Machine-learning estimates, not calculations

* Ta(100) (Im-3m)/SrNb4O6(001) (P4/mmm): ML-r²SCAN+rVV10 interfacial work of separation 2.22 J m-2
* P63mc AlN(11-20) on R-3 ZnPtF6(01-12): ML-r²SCAN+rVV10 interfacial work of separation 1.71 J m-2
* CoSn2(100) (I4/mcm)/V(110) (Im-3m): ML-r²SCAN+rVV10 interfacial work of separation 2.83 J m-2
* BaMg2Sb2(0001) (P-3m1)/ZnSe(111)A (F-43m): ML-r²SCAN+rVV10 interfacial work of separation 0.77 J m-2
* Im-3m Mo(100) on I4/mcm Hf2Si(101): ML-r²SCAN+rVV10 interfacial work of separation 4.77 J m-2
* Fd-3m NdMg2(111) on R-3 Ba2BiSbO6(0001): ML-r²SCAN+rVV10 (remark: this method failed a lab check: work of separation) interfacial work of separation 2.43 J m-2
* MgAu(111) (Pm-3m)/ZnTiO3(0001) (R-3): ML-r²SCAN+rVV10 (remark: this method failed a lab check: work of separation) interfacial work of separation 1.92 J m-2
* Ba2PbO4(110) (I4/mmm)/CdGeAs2(101) (I-42d): ML-r²SCAN+rVV10 interfacial work of separation 0.66 J m-2